SiO<sub>2</sub>–GeO<sub>2</sub>–TiO<sub>2</sub>–WO<sub>3</sub> glass (61 mol% SiO<sub>2</sub>, 20 mol% GeO<sub>2</sub>, 13 mol% TiO<sub>2</sub>, 6 mol% WO<sub>3</sub>) | ML-r2SCAN (remark: a learned potential made the glass) | dielectric constant κ (static) 5.1
Y<sub>8</sub>Se<sub>68</sub>S<sub>24</sub> glass (at.%) | ML-r2SCAN (remark: a learned potential made the glass) | dielectric constant κ (static) 9
ZnO–Al<sub>2</sub>O<sub>3</sub> glass (92.5 mol% ZnO, 7.5 mol% Al<sub>2</sub>O<sub>3</sub>) | ML-r2SCAN (remark: a learned potential made the glass) | dielectric constant κ (static) 11
Al<sub>2</sub>O<sub>3</sub>–Y<sub>2</sub>O<sub>3</sub>–P<sub>2</sub>O<sub>5</sub> glass (56 mol% Al<sub>2</sub>O<sub>3</sub>, 22 mol% Y<sub>2</sub>O<sub>3</sub>, 22 mol% P<sub>2</sub>O<sub>5</sub>) | ML-r2SCAN (remark: a learned potential made the glass) | dielectric constant κ (static) 9
ZnO–La<sub>2</sub>O<sub>3</sub> glass (96.9 mol% ZnO, 3.1 mol% La<sub>2</sub>O<sub>3</sub>) | ML-r2SCAN (remark: a learned potential made the glass) | dielectric constant κ (static) 13
SnO<sub>2</sub>–TiO<sub>2</sub> glass (51 mol% SnO<sub>2</sub>, 49 mol% TiO<sub>2</sub>) | ML-r2SCAN (remark: a learned potential made the glass) | dielectric constant κ (static) 20
La<sub>2</sub>O<sub>3</sub>–ZrO<sub>2</sub> glass (44.9 mol% La<sub>2</sub>O<sub>3</sub>, 55.1 mol% ZrO<sub>2</sub>) | ML-r2SCAN (remark: a learned potential made the glass) | dielectric constant κ (static) 25
amorphous Hf63Sr32Fe5 oxide | ML-r2SCAN (remark: a learned potential made the glass) | dielectric constant κ (static) 16